Learned estimates of DFT results for real and hypothetical materials (not first-principles results)

[ML-r²SCAN] Zn₇₀Ni₃₀ amorphous alloy (at.%) (remark: a learned potential made the glass): energy of formation from the elements = -0.07 eV atom⁻¹
[ML-r2SCAN+rVV10] a-(SnO₂)₀.₈₄₉(In₂O₃)₀.₀₇₅(ZnO)₀.₀₇₅ (remark: a learned potential made the glass): energy of formation from the elements = -1.74 eV atom⁻¹